At the ML-r²SCAN, quasi-harmonic to first order level, cubic CaIn₂O₄ in Fd-3m, #227 shows an average linear CTE at room temperature (r2SCAN) of 5.8 ppm/K.

According to ML-r²SCAN+rVV10, P21/c Co2Al9(101) on Fd-3m ZnAl2S4(111) (remark: this method failed a lab check) has a work of separation of 1.76 J/m^2.

According to ML-DFT-r2SCAN, hexagonal Zr₂MgPt₃Si₄ in P6₃mc, #186 has a formation energy per atom of -0.90 eV per atom.

According to ML-r²SCAN+rVV10, monoclinic H₈C₅O₃ in C2/c, #15 has a formation energy per atom of -0.46 eV per atom.

At the ML-DFT-r2SCAN level, tetragonal La₆Co₂Al in I4/mmm, #139 shows a predicted band gap of 0.00 eV.

According to ML-DFT-r2SCAN, amorphous Si46Al32Ta22 oxide (remark: a learned potential made the glass) has a formation energy of -2.96 eV per atom.

At the ML-r²SCAN+rVV10 level, two-layer Sr(OH)₂ (remark: this method failed a lab check) shows a work of separation of 0.477 J/m^2.

According to ML-r²SCAN and r²SCAN+rVV10, tetragonal HgBe₃Se₄ in I-42m, #121 has a static εr of 10.3.

At the ML-r²SCAN+rVV10 level, rhombohedral Pb₂Ca(CO₃)₂ in R-3m, #166 shows a CBM effective mass of 0.65 m_e.

At the ML-r²SCAN+rVV10 level, a-SiO₂-TiO₂-P₂O₅-B₂O₃ (molar ratio 51.8:27.7:12.7:7.8) (remark: a learned potential made the glass) shows a formation energy of -2.84 eV per atom.

At the ML-DFT-r2SCAN level, amorphous Zr63Ta29Ti8 oxide (remark: a learned potential made the glass) shows a dielectric constant κ (static) of 22.6.

According to ML-r²SCAN+rVV10, PaN(110) [Fm-3m] deposited on GaGeTe(0001) [R-3m] (remark: this method failed a lab check) has a work of separation of 1.03 J/m^2.

At the ML-DFT-r2SCAN level, orthorhombic Ge₃C₂O₈ in Pbam, #55 (at 300 K) shows a lattice thermal conductivity κl in the absence of isotopic disorder of 1.38 W/mK.

According to ML-DFT-r2SCAN, amorphous Zr39Ta61 (remark: a learned potential made the glass; the modulus is about 15% above a fully relaxed glass's) has a tensile modulus of 93 GPa.

According to ML-r²SCAN+rVV10, YAlO₃(001) [Pnma] deposited on BaS(100) [Fm-3m] (remark: this method failed a lab check) has a work of separation of 0.72 J/m^2.

At the ML-r²SCAN+rVV10 with HSE06 band edges level, a film of CuAu(101) on Ga₂O₃(100) (β-gallia structure) shows a ΦBn of 0.76 eV.

At the ML model of a dielectric-dependent hybrid+SOC level, the SrₓCa₁₋ₓHfO₃ (x = 0.5)/Ca₀.₅Pb₀.₅Hf₀.₇₅Ti₀.₂₅O₃ heterojunction (substrate: Ba₀.₅Sr₀.₅TiO₃(001)) (remark: this method failed a lab check) shows a valence-band offset (Sr₀.₅Ca₀.₅HfO₃ minus Ca₀.₅Pb₀.₅Hf₀.₇₅Ti₀.₂₅O₃) of -1.60 eV.

At the ML-r²SCAN+rVV10 level, WC(10-10) [P-6m2] deposited on Ta₃N₅(001) [Cmcm] (remark: this method failed a lab check) shows a work of separation of 1.93 J/m^2.

At the ML-DFT-r2SCAN level, the (113) tetragonal ScAu₂Zn surface in P4/mmm, #123 shows a work function φ of 4.00 eV.

At the ML model of a dielectric-dependent hybrid+SOC level, KTa0.5Sb0.5O3/PbTi0.25Ge0.75O3 on PbZrO3(001) (remark: this method failed a lab check) shows a conduction-band offset (PbTi₀.₂₅Ge₀.₇₅O₃ minus KTa₀.₅Sb₀.₅O₃) of -1.04 eV.

At the ML-DFT-r2SCAN level, orthorhombic Sc₂Nb₃Mn₉Al in Imma, #74 shows a rigidity modulus of 77 GPa.

According to ML-DFT-r2SCAN, the (021) orthorhombic LiICu₄ surface in Cmmm, #65 has a surface energy γ of 0.46 J/m^2.

At the ML-RPBE level, the (112) tetragonal Sn₅InSi surface in P4/mmm, #123 shows a CH₃ adsorption energy using the revised PBE functional of Hammer, Hansen and Nørskov of 0.78 eV.

According to ML-r²SCAN with HSE06's shift, a-Si₀.₆₃Mg₀.₃₇O₀.₈₃N₀.₅₃ (remark: a learned potential made the glass; this method failed a lab check) has a predicted Tauc bandgap Eg of 5.11 eV.

According to an ML model of a dielectric-dependent hybrid+SOC, the SrZrₓTi₁₋ₓO₃ (x = 0.5)/SrTiO₃ heterojunction (substrate: SrTiO₃(001)) (remark: this method failed a lab check) has a valence-band offset (SrZr₀.₅Ti₀.₅O₃ minus SrTiO₃) of -0.50 eV.

At the ML-r²SCAN+rVV10 with HSE06 band edges level, the Li_Cd defect in cubic CdTe in F-43m, #216 (in the growth that favours it most) (remark: further charges may be stable) shows a defect formation energy E^f for a mid-gap Fermi level of 0.19 eV.

At the ML-DFT-r2SCAN level, the amorphous Al₂O₃/crystalline Zr₃ScN₄ interface, with 7 interfacial O atoms per nm² (remark: a learned potential made the glass) shows a work of separation with slabs frozen at the interface geometry of 4.13 J/m^2.

According to ML-DFT-r2SCAN, tetragonal MgMn₂Ga in I4/mmm, #139 has a predicted band gap of 0.00 eV.

According to ML-r²SCAN+rVV10 with HSE06 band edges, P63/m Ba5Sb3O12F(10-11) on P3221 SiO2(10-10) has a valence-band offset (Ba₅Sb₃O₁₂F minus SiO₂) of 1.21 eV.

At the ML-r²SCAN+rVV10 with HSE06 band edges level, ML GaSe contacted by TiN(110) (remark: this method failed a lab check) shows a ΦBn of 0.90 eV.

According to ML-DFT-r2SCAN, cubic ZrNiPtAl in F-43m, #216 has a predicted band gap of 0.00 eV.

At the ML-DFT-r2SCAN level, the O–Mg antisite pair in hexagonal LiMgNb₃O₆ in P6₃22, #182 (charge: 0) shows a formation energy of a close antisite pair of 8.79 eV.